Properties predicted by machine learning (not simulated directly).

Al on Bi's site in BiSbO4 [C2/c] was studied in ML-DD-RSH-CAM (remark: further charges may be stable), where its transition level above valence band (0/-1) equals 4.20 eV.

Within ML-r²SCAN, intermetallic Ca₂ScZn₉ [No. 166] is found to have a plasma frequency of 4.60 eV.

Within ML-r²SCAN, intermetallic In₄Fe₁₅Pd₄₈Pt₅ [No. 156] is found to have a formation energy of -0.21 eV per atom.

PtTe₂(0001)/AlInP₂(100) [zincblende (110)] was studied in ML-r2SCAN+rVV10 with HSE06 band edges (remark: this method failed a lab check), where its electron barrier equals 1.15 eV.

Within ML-r²SCAN, intermetallic WRu(2 0 1) surface [No. 123] is found to have a work function of 4.48 eV.

Sc₆Cu₄Ni₂Ge₂S₁₁ [No. 99] was studied in ML-r²SCAN, where its plasma frequency equals 2.35 eV.

Gd₃LuGe₄O₁₄ [No. 166] was studied in ML-r²SCAN (remark: without LO-TO splitting), where its highest zone-center phonon frequency equals 764 cm⁻¹.

Within ML-r2SCAN+rVV10, Na3GeSe3 [P21/c] is found to have a hole mass of 1.56 m_e.